Surrogate-model predictions

compound, functional, remark, ideal work of separation [J/m2]
Pm-3n Nb3Ge(110) on P6/mmm ZrB2(10-11), ML-estimated r2SCAN+rVV10, -, 4.1
TaSe3(001) on an AlB2-type YSi2(11-20) substrate, ML-estimated r2SCAN+rVV10, -, 0.7
BaTiF6(11-20) on a TbVO4(100) substrate, ML-estimated r2SCAN+rVV10, -, 0.5
NbRuSb(110) on a RbIO3(11-20) substrate, ML-estimated r2SCAN+rVV10, -, 2.5
Ir4Si5(10-1) on a Pd2Si(10-10) substrate, ML-estimated r2SCAN+rVV10, -, 3.4
I4/mcm Pt3Ge(112) on Cmcm ScGe(111), ML-estimated r2SCAN+rVV10, -, 3.1
rhombohedral LaAlO3(11-20) on a MgSc2S4(110) substrate, ML-estimated r2SCAN+rVV10, -, 1.5
P63/mmc Ru(0001) on Cmcm Nb2B3(111), ML-estimated r2SCAN+rVV10, -, 4.5
MgB2(10-11) on a MgPd(111) substrate, ML-estimated r2SCAN+rVV10, -, 2.5
YZn(100) on a TmTl(111) substrate, ML-estimated r2SCAN+rVV10, -, 2.3
Sr2Nb2O7(010) on a LaRhO3(001) substrate, ML-estimated r2SCAN+rVV10, -, 1.2
AlB2(10-12) on a Ni3P(110) substrate, ML-estimated r2SCAN+rVV10, -, 2.8
Ti2C(110) on a CuAlTe2(110) substrate, ML-estimated r2SCAN+rVV10, this method failed a lab check: work of separation, 3.1
P63mc Ru7B3(10-10) on R-3c GaF3(10-14), ML-estimated r2SCAN+rVV10, this method failed a lab check: work of separation, 1.2
I4/mcm Ta2Si(112) on P63/mmc CuS(0001), ML-estimated r2SCAN+rVV10, -, 3.5
YSF(10-10) on a Cu3TaSe4(110) substrate, ML-estimated r2SCAN+rVV10, -, 0.5
P63/mmc Hf2S(10-12) on P63/mmc La(0001), ML-estimated r2SCAN+rVV10, -, 2.5
RbSmO2(0001) on a ZrGeO4(112) substrate, ML-estimated r2SCAN+rVV10, -, 0.7
Pmmn Cu3Al(100) on Fm-3m Cu(110), ML-estimated r2SCAN+rVV10, -, 3
Nb5Ge3(110) on a Ti(10-10) substrate, ML-estimated r2SCAN+rVV10, -, 4.3
P4/mmm CoPt(101) on R-3m KBiS2(10-14), ML-estimated r2SCAN+rVV10, this method failed a lab check: work of separation, 1.5
ScAs(100) on a CrB4(101) substrate, ML-estimated r2SCAN+rVV10, -, 2.1
NiSi2(110) on a Ca2Nb2O7(110) substrate, ML-estimated r2SCAN+rVV10, this method failed a lab check: work of separation, 0.8
GeSb2Te4(0001) on a MgCl2(0001) substrate, ML-estimated r2SCAN+rVV10, -, 0.2
Cmcm CrB(021) on Pnnm OsP2(010), ML-estimated r2SCAN+rVV10, this method failed a lab check: work of separation, 4.6
PdSi(011) on a FeNi(101) substrate, ML-estimated r2SCAN+rVV10, -, 3.3
V6Si5(011) on a RbHoO2(0001) substrate, ML-estimated r2SCAN+rVV10, this method failed a lab check: work of separation, 0.4
AlB2-type YSi2(10-11) on a HfB2(10-11) substrate, ML-estimated r2SCAN+rVV10, -, 2.4
TiSe2(0001) on a Mo2GaC(10-12) substrate, ML-estimated r2SCAN+rVV10, -, 1.3
PrN(100) on a MgSc2S4(100) substrate, ML-estimated r2SCAN+rVV10, -, 0.9
Ni3Si(110) on a ZnGa2O4(110) substrate, ML-estimated r2SCAN+rVV10, this method failed a lab check: work of separation, 2
Pnma SrH2(001) on I4/mcm SrS2(100), ML-estimated r2SCAN+rVV10, -, 1.1